Estimates, from a fitted model

Just to confirm, the room-temperature ML-estimated electronic permittivity of ZrPCl is 5.1.